- amorphous Sn19.3Zr14O66.7: ML-r²SCAN (remark: a learned potential made the glass) static relative permittivity εr 17
- amorphous Bi23.2La16.8O60: ML-r²SCAN (remark: a learned potential made the glass) static relative permittivity εr 23
- amorphous Zn20Si14.1Ge2.7W2.4O60.8: ML-r²SCAN (remark: a learned potential made the glass) static relative permittivity εr 8
- amorphous Y37.3Nb2O60.8: ML-r²SCAN (remark: a learned potential made the glass) static relative permittivity εr 19
- amorphous Hf59Ca20Fe21 oxide: ML-r²SCAN (remark: a learned potential made the glass) static relative permittivity εr 17
- amorphous Ta17.7W9.5O72.8: ML-r²SCAN (remark: a learned potential made the glass) static relative permittivity εr 16
- amorphous Si24.2Al7.7Ti1.8Mg1.4O64.9: ML-r²SCAN (remark: a learned potential made the glass) static relative permittivity εr 5.0
- amorphous Ge28Se46S26: ML-r²SCAN (remark: a learned potential made the glass) static relative permittivity εr 6.8